Values estimated by a neural network for materials that may not exist (not simulated directly)

Q: What does ML-r2SCAN+rVV10 give for Co3NiTe6Se2 [C2/m]?
A: The universal anisotropy index is 1.22.

Q: What does ML-r²SCAN give for AlVMnCo9 [R3m]?
A: The universal anisotropy index is 1.51.

Q: What does ML-r²SCAN give for Zr2NiPdZn2Au2 [P-4m2]?
A: The universal anisotropy index is 5.1.

Q: What does ML-r2SCAN+rVV10 give for BaMgNbNiTe5 [P-1]?
A: The universal anisotropy index is 1.57.